Estimates for ideal, clean interfaces

estimated r2SCAN+rVV10 gives FePd (001) on a Sc$_5$Ge$_3$ (0001) substrate a work of separation W$_{sep}$ of 3.28 J/m².

estimated r2SCAN+rVV10 gives CaF$_2$ (111) on a CaHI (001) substrate a work of separation W$_{sep}$ of 0.17 J/m².

estimated r2SCAN+rVV10 predicts that Mg (10$\bar{1}$1) on a FePt (101) substrate has a work of separation W$_{sep}$ of 2.82 J/m².

estimated r2SCAN+rVV10 gives Ag (100) on a ZnSnSb$_2$ (100) substrate (remark: this method failed a lab check: work of separation) a work of separation W$_{sep}$ of 1.05 J/m².